{"formula": "glassy 51.5In2O3–48.5MgO (mol%)", "xc": "ML-r²SCAN+rVV10", "remark": "a learned potential made the glass", "Young's modulus [GPa]": 114}
{"formula": "trigonal Ti2O(10-10) on cubic PbTe(100)", "xc": "ML-r²SCAN+rVV10 with HSE06 band edges", "remark": "this method failed a lab check", "electron barrier [eV]": -0.1}
{"formula": "ScCu on a BAs(110) substrate", "xc": "ML-r2SCAN meta-GGA", "interface energy [J/m²]": -0.9}
{"formula": "Ca solute in Cu at 800 K", "xc": "ML-r2SCAN meta-GGA", "free energy of segregation to grain boundaries [eV]": -1.3}
{"formula": "FeSb", "sg": "P63/mmc", "case": "(20-21) surface", "xc": "ML-r2SCAN meta-GGA", "surface energy [J/m2]": 0.9}
{"formula": "monoclinic Mg5Rh2(001)", "sg": "C2/c, monoclinic", "xc": "ML-r2SCAN meta-GGA", "surface energy [J/m2]": 1.1}
{"formula": "monoclinic ScNb4N6(10-1)", "sg": "C2/m, monoclinic", "xc": "an ML model of the study of adsorption in HSE06 (starting from r²SCAN's structures)", "adsorption energy of H by HSE06 [eV]": -0.1}
{"formula": "triclinic NiCu7As16", "sg": "P1, triclinic", "xc": "ML-r2SCAN meta-GGA", "predicted band gap [eV]": 0.0}
{"formula": "rhombohedral Co3Sn2Se2(01-12)", "sg": "R-3m, rhombohedral", "xc": "ML-RPBE", "adsorption energy of H by RPBE [eV]": -0.2}
{"formula": "hexagonal AlSF(11-20)", "sg": "P-6m2, hexagonal", "xc": "ML-r2SCAN meta-GGA", "ionization energy [eV]": 7.2}
{"formula": "Ta2AlC on a Si(111) substrate", "xc": "ML-r²SCAN with HSE06 band edges", "remark": "this method failed a lab check", "electron barrier [eV]": 0.3}
{"formula": "Mg-terminated KMgF3(001)/Ta(110) interface", "xc": "ML-r²SCAN+rVV10 with HSE06 band edges", "electron barrier [eV]": 3.5}
{"formula": "cubic YAu3", "sg": "Pm-3n, cubic", "xc": "ML-r2SCAN meta-GGA", "plasma frequency [eV]": 3.6}
{"formula": "monoclinic CaSnBr4", "sg": "P2/m, monoclinic", "xc": "ML-r2SCAN meta-GGA", "electronic permittivity by r2SCAN": 3.9}
{"formula": "trigonal CoSiTeO6", "sg": "P-31c, trigonal", "xc": "ML-r²SCAN+U+rVV10", "predicted band gap [eV]": 3.1}
{"formula": "monoclinic Fe8Ni2Ge", "sg": "C2/m, monoclinic", "xc": "ML-r2SCAN meta-GGA", "plasma frequency [eV]": 4.9}
{"formula": "TaNi3 on an AlGaSb2(110) substrate", "xc": "ML-r2SCAN meta-GGA", "interface energy [J/m²]": 0.7}
{"formula": "stack with a mixed oxide of sodium (75%) and yttrium (25%) between amorphous SiO2 and amorphous HfO2", "xc": "ML-r2SCAN meta-GGA", "remark": "a learned potential made the glass; this method failed a lab check; the HfO2 is largely crystalline", "threshold shift [V]": -1.36}
{"formula": "glassy Ge37Si7Se56", "xc": "an ML model of a learned potential", "density [g/cm³]": 4.3}
{"formula": "junction between CaSnO3 and CaTiO3, strained to K0.5Na0.5TaO3 (001)", "xc": "an ML model of a dielectric-dependent hybrid + spin-orbit coupling", "remark": "this method failed a lab check", "electron barrier from the first layer into the second [eV]": -0.3}
{"formula": "tetragonal BaGeWO6", "sg": "P42nm, tetragonal", "xc": "ML-r2SCAN meta-GGA", "shear modulus [GPa]": 65}
{"formula": "monoclinic Na3BiSiO4(CO3)", "sg": "P21/m, monoclinic", "case": "(10-1) surface plane", "xc": "ML-r2SCAN meta-GGA", "surface energy [J/m2]": 0.4}
{"formula": "MgTiO3(0001)/Rh(111) interface", "xc": "ML-r²SCAN+rVV10 with HSE06 band edges", "electron barrier [eV]": 2.3}
{"formula": "amorphous GaNbO4 on monolayer WS2", "xc": "ML-r²SCAN with hybrid band edges", "remark": "a learned potential made the glass; this method failed a lab check", "electron barrier [eV]": 0.5}